Surrogate-model predictions

ML-HSE06 predicts that a chlorine atom occupying an oxygen site next to interstitial fluorine in bixbyite In2O3 (remark: shallow levels aren't counted) has a +1/0 level relative to the VBM of 0.5 eV.

ML-estimated HSE06 gives the Mg_Zr-V_Hf pair in Hf0.5Zr0.5O2 in hafnia's polar orthorhombic form, with Hf and Zr in alternate (001) planes a binding energy (positive if they attract) (Mg_Zr(-2) + v_Hf(-4) → Mg_Zr–v_Hf(-6)) of -0.91 eV.

ML-predicted HSE06 gives a nearest-neighbor pair of a chlorine interstitial and boron replacing a carbon atom in C in Fd-3m a binding energy in the neutral charge state of 4.89 eV.

ML-predicted r2SCAN predicts that C-site Cu with an adjacent C vacancy carrying total charge +1 in SiC in F-43m (3C) has an energy barrier for diffusion (excluding formation) of 4.83 eV.

estimated r2SCAN predicts that As in interstitial configuration with charge +3 in zinc-blende ZnSe has an energy barrier for diffusion (excluding formation) of 1.04 eV.

surrogate HSE06 predicts that a single Br atom replacing O with Zr occupying one Si site as its nearest neighbour in α-quartz SiO2 has a fixed-charge binding energy (q = +1) of 0.63 eV.

ML-HSE06 gives an interstitial O atom paired with an extra Na atom between lattice sites at nearest-neighbour distance in corundum (Al2O3) (remark: shallow levels aren't counted) a thermodynamic charge transition level (+1/-1) from the valence band of 3.73 eV.

ML-predicted HSE06 gives the -4 state of the W_Sn–V_Sn complex in SnO2 (rutile) a rate-limiting migration barrier of 3.66 eV.

surrogate HSE06 gives a nearest-neighbor pair of a Zn atom occupying a La site and a Sr atom occupying a La site in hexagonal La2O3 (remark: shallow levels aren't counted) a thermodynamic -1/-2 level above the valence band of 1.05 eV.

surrogate HSE06 predicts that substitutional Zr on the Ga site as a nearest neighbour of the W-on-Ga substitution in zinc-blende GaAs in F-43m has a fixed-charge binding energy (q = +1) of 0.17 eV.

surrogate HSE06 gives the nearest-neighbour pair of the Hf-on-Ga substitution and a single Mg atom replacing Ga in InGaZnO4 in P2/m (an ordered alloy) an energy gain upon Hf_Ga(+1) + Mg_Ga(-1) → Hf_Ga–Mg_Ga(0) of 0.5 eV.

estimated HSE06 predicts that a Mn_Al substitution beside As on the Al site in rhombohedral LaAlO3 has a binding energy of the pair in charge state +1 of 0.48 eV.

estimated HSE06 gives Se on the O sublattice adjacent to Lu at a site normally held by Hf in polar orthorhombic HfO2 a pair binding energy (Lu_Hf(-1) + Se_O(+2) → Lu_Hf–Se_O(+1)) of 0.61 eV.

estimated HSE06 gives an extra Fe atom between lattice sites paired with the P-on-O substitution at nearest-neighbour distance in β-Ga2O3 a binding energy (positive if they attract) (Fermi level at mid-gap) of 0.38 eV.

surrogate HSE06 predicts that I on N's site next to S on N's site in wurtzite AlN in P63mc (remark: shallow levels aren't counted) has a (+3/+1) level measured from the valence band maximum of 3.93 eV.

ML-estimated r2SCAN predicts that Fe interstitial, q = 0 in quartz-type GeO2 has a migration enthalpy of 0.39 eV.

estimated HSE06 gives a nearest-neighbor pair of a F atom occupying a Si site and Au in place of one Si atom in diamond cubic Si in Fd-3m a binding energy (positive if they attract) (Fermi level at the valence band's top) of 1.82 eV.

estimated HSE06 gives a vanadium interstitial next to a Fe substitutional on Si in zinc-blende Si0.5Ge0.5 in F-43m (an ordered alloy) a binding energy Eb for neutral pair from neutral constituents (positive if bound) of 0.68 eV.

estimated HSE06 predicts that Be interstitial with charge 0 in MgO in Fm-3m (rock-salt) has a migration barrier of 1.19 eV.

estimated HSE06 gives the Hf_Cu-Mn_i complex in Cu2O in Pn-3m (remark: shallow levels aren't counted) a E(+1/0) − E_VBM of 1.37 eV.

ML-estimated HSE06 predicts that C on O's site next to Na on Zn's site in wurtzite ZnO has a complex binding energy with E_F at mid-gap of 0.6 eV.

surrogate HSE06 gives iron migration by the interstitial mechanism in WSe2 in P63/mmc (bulk 2H, charge +2) an energy barrier for diffusion (excluding formation) of 1.07 eV.

ML-estimated HSE06 gives Ga_i carrying total charge +1 in wurtzite BeO a hopping barrier for long-range diffusion of 0.89 eV.

ML-HSE06 predicts that the Br_N-In_Ga complex in wurtzite GaN in P63mc has a binding energy when E_F lies at the conduction band's bottom of 0.14 eV.